Machine-learning estimates, not calculations

Formula & Theory & Remark & Work of separation [J/m²] \\
\hline
Im$\bar{3}$m tungsten(110) with a P6$_3$/mmc scandium monotelluride (10$\bar{1}$3) overlayer & estimated r2SCAN+rVV10 & - & 2.67 \\
Cmcm KCuO2(110) on P63/m Ba4Ta2O9(0001) & estimated r2SCAN+rVV10 & - & 0.88 \\
F$\bar{4}$3m silicon carbide (110) with a P4$_2$/mnm dititanium nitride (110) overlayer & estimated r2SCAN+rVV10 & this method failed a lab check: work of separation & 4.14 \\
P$\bar{3}$m1 tin disulfide (0001) with a P$\bar{6}$2m palladium silicide (0001) overlayer & estimated r2SCAN+rVV10 & this method failed a lab check: work of separation & 1.11 \\
Fm-3m TbAs(100) on Fm-3m Rh(110) & estimated r2SCAN+rVV10 & - & 3.08 \\
Fd$\bar{3}$m carbon(100) with a Fm$\bar{3}$m nickel oxide (100) overlayer & estimated r2SCAN+rVV10 & - & 1.76 \\
Cmce P(010) on P-3m1 SrMg2As2(0001) & estimated r2SCAN+rVV10 & - & 0.57 \\
I4$_1$/a calcium tungstate (001) with an I4/mcm pentaniobium trisilicide (100) overlayer & estimated r2SCAN+rVV10 & this method failed a lab check: work of separation & 1.68 \\
R-3m MoB2(10-14) on Fd-3m LiZn(100) & estimated r2SCAN+rVV10 & - & 2.39 \\
Cmc2$_1$ Bi$_2$GeO$_5$(110) with a P6$_3$/mcm Hf$_5$Ge$_3$(10$\bar{1}$0) overlayer & estimated r2SCAN+rVV10 & this method failed a lab check: work of separation & 3.63 \\
P6$_3$/mmc Mo$_2$GaC(0001) with an I4$_1$md niobium phosphide (103) overlayer & estimated r2SCAN+rVV10 & - & 4.42 \\
P4/nmm lanthanum oxychloride (001) with an I4/mmm lanthanum oxytelluride (101) overlayer & estimated r2SCAN+rVV10 & - & 0.39 \\
Pnnm indium monosulfide (101) with a P6$_3$/mmc titanium(10$\bar{1}$1) overlayer & estimated r2SCAN+rVV10 & this method failed a lab check: work of separation & 3.53 \\
I4/mcm Ta2Ni(211) on I41/amd ZrSiO4(110) & estimated r2SCAN+rVV10 & this method failed a lab check: work of separation & 1.71 \\
Pnma diniobium carbide (201) with a Fm$\bar{3}$m copper(110) overlayer & estimated r2SCAN+rVV10 & - & 3.67 \\
R$\bar{3}$m thallium(I) oxide (0001) with a P6$_3$/mmc molybdenum ditelluride (0001) overlayer & estimated r2SCAN+rVV10 & - & 0.39 \\
Amm2 barium titanate (100) with an I4/mmm tin(IV) fluoride (001) overlayer & estimated r2SCAN+rVV10 & - & 0.67 \\
FeSi-structured rhodium silicide (001) covered by iridium(111) & estimated r2SCAN+rVV10 & this method has passed no lab check, and failed one on pairs that react & 3.67 \\
P4/mbm yttrium tetraboride (100) with a Pm$\bar{3}$m PrMg(110) overlayer & estimated r2SCAN+rVV10 & - & 2.29 \\
Pn$\bar{3}$m cuprous oxide (110) with an I$\bar{4}$2d copper gallium sulfide (101) overlayer & estimated r2SCAN+rVV10 & - & 1.25 \\
P6$_3$/mmc BaAgP(0001) with a R$\bar{3}$m bismuth telluride (0001) overlayer & estimated r2SCAN+rVV10 & - & 0.7 \\
Pnma yttrium fluoride (010) with a Pn$\bar{3}$m SiC$_2$N$_4$(100) overlayer & estimated r2SCAN+rVV10 & - & 0.63 \\
Cmcm Fe3Al2Si4(010) on Fm-3m Ca(100) & estimated r2SCAN+rVV10 & - & 2.01 \\
Fm-3m Ir(111) on Pm-3m Ba3SnO(111) & estimated r2SCAN+rVV10 & - & 2.83 \\
I4$_1$/amd dimolybdenum nitride (001) with a Pa$\bar{3}$ copper disulfide (100) overlayer & estimated r2SCAN+rVV10 & - & 2.73 \\
Al3Sc(111) on TaN(10−11) (ε-TaN structure) & estimated r2SCAN+rVV10 & this method has passed no lab check, and failed one on pairs that react & 2.72 \\
Pnnm FeAs2(010) on Pnma NdRhO3(001) & estimated r2SCAN+rVV10 & - & 1.65 \\
P4/mmm TaRu(110) with a Fm$\bar{3}$m Co$_2$MnSn(100) overlayer & estimated r2SCAN+rVV10 & - & 4.93 \\
P$\bar{4}$m2 InGaAs$_2$(112) [zincblende (110)] with a Pbcn dimolybdenum carbide (010) overlayer & estimated r2SCAN+rVV10 & this method failed a lab check: work of separation & 2.34 \\
I4/mmm indium(101) with a P4$_2$/nmc Nb$_4$O$_5$(101) overlayer & estimated r2SCAN+rVV10 & - & 1.48 \\
Pnma Ru$_2$Si(001) with a Fd$\bar{3}$m LaPt$_2$(100) overlayer & estimated r2SCAN+rVV10 & - & 3.11 \\
P4/mmm FeNi(101) with a Pm$\bar{3}$m HfRu(110) overlayer & estimated r2SCAN+rVV10 & - & 4.24 \\